Surrogate-model predictions

| Compound | Method | Remark | Interface separation energy [J/m^2] |
|---|---|---|---|
| P21/c LaTaO4(001) on F-43m GaN(110) | surrogate r2SCAN+rVV10 | - | 1.39 |
| CuS₂(100)/rhombohedral CuAlO₂(01-12) stack | surrogate r2SCAN+rVV10 | this method failed a lab check: work of separation | 0.72 |
| Ti₂N(110)/Sr(0001) stack | surrogate r2SCAN+rVV10 | - | 1.56 |
| NdCd(111)/Pd₂Si(0001) stack | surrogate r2SCAN+rVV10 | - | 2.86 |
| BiGaO₃(100)/rhombohedral Ga₂O₃(10-11) stack | surrogate r2SCAN+rVV10 | - | 1.93 |
| InGaAs₂(100) [zincblende (110)]/SiO₂(100) (P4₁2₁2) stack | surrogate r2SCAN+rVV10 | - | 1.58 |
| WC(10-10)/BiOI(001) stack | surrogate r2SCAN+rVV10 | this method failed a lab check: work of separation | 0.29 |
| Nb₂B₃(010)/MnS(100) stack | surrogate r2SCAN+rVV10 | this method failed a lab check: work of separation | 2.1 |
| PtSi(011)/LaOF(001) stack | surrogate r2SCAN+rVV10 | this method failed a lab check: work of separation | 0.98 |
| Pm-3m HoHg(110) on I4/mcm Ta2Si(112) | surrogate r2SCAN+rVV10 | - | 3 |
| fcc Co(111)/BaNb₄O₆(001) stack | surrogate r2SCAN+rVV10 | - | 1.81 |
| CuAl₂(110)/SnSe(100) (Pnma) stack | surrogate r2SCAN+rVV10 | this method failed a lab check: work of separation | 1.02 |
| LaBi(100)/InI(010) stack | surrogate r2SCAN+rVV10 | this method failed a lab check: work of separation | 0.66 |
| C2/m NbTe2(10-1) on Im-3m W(100) | surrogate r2SCAN+rVV10 | - | 2.78 |
| bcc W(100)/Ba₃TiS₅(001) stack | surrogate r2SCAN+rVV10 | this method failed a lab check: work of separation | 1.31 |
| I4/m Zr5Te4(110) on P21/m ZrTe3(001) | surrogate r2SCAN+rVV10 | - | 0.78 |
| hexagonal CdSe(0001)A/Li₃P(10-10) stack | surrogate r2SCAN+rVV10 | - | 1.2 |
| Fm-3m LiBr(100) on Cmc21 SrBi2Ta2O9(100) | surrogate r2SCAN+rVV10 | - | 0.78 |
| Ta(110)/TiAl(110) stack | surrogate r2SCAN+rVV10 | - | 4.09 |
| AuSn₄(010)/TlErS₂(0001) stack | surrogate r2SCAN+rVV10 | this method failed a lab check: work of separation | 0.28 |
| Os(0001)/Zr(10-10) stack | surrogate r2SCAN+rVV10 | - | 5.19 |
| NiS(02-21)/Ti₂N(111) stack | surrogate r2SCAN+rVV10 | - | 4 |
| F-43m ZnS(110) on Fm-3m Rb2O(110) | surrogate r2SCAN+rVV10 | - | 0.95 |
| Ta(111)/La₂BiO₂(103) stack | surrogate r2SCAN+rVV10 | - | 2.14 |